Estimates for ideal, clean interfaces

According to ML-estimated r²SCAN+rVV10, Mo5Ge3(101) on a SrAg5(11-21) substrate has an interface separation energy of 2.53 J m-2. According to ML-estimated r²SCAN+rVV10, CsCl(110) on a LaCuOSe(102) substrate has an interface separation energy of 0.55 J m-2. According to ML-estimated r²SCAN+rVV10, LiOH(001) on a HfO2(001) [Pbca] substrate has an interface separation energy of 0.42 J m-2. At the ML-estimated r²SCAN+rVV10 level, Pm-3m NdZn(111) on Pnma BaSi2O5(100) (remark: this method failed a lab check: work of separation) shows an interface separation energy of 1 J m-2. According to ML-estimated r²SCAN+rVV10, the CuPd(110)/tungsten carbide-structured TaN(10−10) interface (remark: this method has passed no lab check, and failed one on pairs that react) has a work of interfacial separation per unit area of 2.13 J m-2. According to ML-estimated r²SCAN+rVV10, hexagonal CdS(11-20) on a BaO2(110) substrate has an interface separation energy of 0.45 J m-2. At the ML-estimated r²SCAN+rVV10 level, NdAlO3(10-14) on a CaF2(110) substrate shows an interface separation energy of 1.27 J m-2. According to ML-estimated r²SCAN+rVV10, the Na(110)/Nb2O5(110) interface (remark: this method failed a lab check: a work of adhesion's change between two substrates) has a work of interfacial separation per unit area of 1.41 J m-2. At the ML-estimated r²SCAN+rVV10 level, TaMoN(001) on a V2C(010) substrate shows an interface separation energy of 2.98 J m-2. According to ML-estimated r²SCAN+rVV10, R-3m PdCoO2(0001) on F-43m BeS(110) (remark: this method failed a lab check: work of separation) has an interface separation energy of 2.18 J m-2. At the ML-estimated r²SCAN+rVV10 level, Sc2C(0001) on a tetragonal PbTiO3(100) substrate (remark: this method failed a lab check: work of separation) shows an interface separation energy of 2.91 J m-2. According to ML-estimated r²SCAN+rVV10, Ti3AlN(110) on an Ag2O(110) substrate (remark: this method failed a lab check: work of separation) has an interface separation energy of 6.13 J m-2. According to ML-estimated r²SCAN+rVV10, Pm(0001) on an InSiTe3(0001) substrate (remark: this method failed a lab check: work of separation) has an interface separation energy of 1.95 J m-2. At the ML-estimated r²SCAN+rVV10 level, Mg2Ge(110) on a BaSrTi2O6(100) [perovskite (110)] substrate shows an interface separation energy of 1.56 J m-2. At the ML-estimated r²SCAN+rVV10 level, AlB2-type YSi2(10-10) on a CaMg2Bi2(0001) substrate (remark: this method failed a lab check: work of separation) shows an interface separation energy of 0.82 J m-2. According to ML-estimated r²SCAN+rVV10, TlErS2(0001) on a hexagonal ZnS(0001)A [4H polytype] substrate has an interface separation energy of 0.39 J m-2. At the ML-estimated r²SCAN+rVV10 level, CoB(001) on a cubic HfO2(111) substrate (remark: this method failed a lab check: work of separation) shows an interface separation energy of 1.49 J m-2. According to ML-estimated r²SCAN+rVV10, P4/mmm TaRu(101) on Pnma SrNbO3(010) has an interface separation energy of 2.8 J m-2. At the ML-estimated r²SCAN+rVV10 level, LaRh2(110) on a CaF2(110) substrate (remark: this method failed a lab check: work of separation) shows an interface separation energy of 1.11 J m-2. At the ML-estimated r²SCAN+rVV10 level, the Ce(001)/ZrSi2(001) interface (remark: this method has passed no lab check, and failed one on pairs that react) shows a work of interfacial separation per unit area of 2.68 J m-2. According to ML-estimated r²SCAN+rVV10, InP(100) on a NiCl2(0001) substrate has an interface separation energy of 0.26 J m-2. According to ML-estimated r²SCAN+rVV10, Pnma FeB(001) on Fm-3m Ir(111) has an interface separation energy of 4.59 J m-2. According to ML-estimated r²SCAN+rVV10, Pd7Se4(010) on a Cs2ZrCl6(110) substrate (remark: this method failed a lab check: work of separation) has an interface separation energy of 0.36 J m-2. According to ML-estimated r²SCAN+rVV10, CoCr2O4(110) on a CsAu(110) substrate has an interface separation energy of 1.11 J m-2.